Rough figures, taken from calculations and perturbed at random

With approximate HSE06, we obtain for K migration by the interstitial mechanism in BeO in P63mc (wurtzite, charge +1) a migration barrier (within the (0 0 1) plane) of 1.02 eV.
With approximate r2SCAN, we obtain for Na_int carrying total charge +1 in LiTaO3 in R3c (rhombohedral) an energy barrier for diffusion (excluding formation) (in all three dimensions) of 2.23 eV.
With approximate HSE06, we obtain for the Sn_Y–V_Y complex [-2] in rhombohedral YOF a migration barrier (within the (0 0 1) plane) of 2.84 eV.
Calculations on vacancy-assisted N on O sites (with V_O), q = +1 in GeO2 in P42/mnm (rutile) with approximate r2SCAN yield a migration barrier (in all three dimensions) of 3.03 eV.
Calculations on the Br interstitial in the +1 charge state in BN (hexagonal) with approximate r2SCAN yield an energy barrier for diffusion (excluding formation) (within the (0 0 1) plane) of 0.15 eV.
Calculations on N_O + V_O complex [+1] in Y2O3 in Ia-3 (bixbyite) with approximate r2SCAN yield an energy barrier for diffusion (excluding formation) (in all three dimensions) of 1.36 eV.
Calculations on He interstitial in TiC in Fm-3m (rock-salt) with approximate r2SCAN yield a migration barrier (in all three dimensions) of 0.48 eV.
With approximate r2SCAN, we obtain for Ge atom at an interstitial site in charge state +2 in GaP (zinc-blende) a hopping barrier for long-range diffusion (in all three dimensions) of 1.3 eV.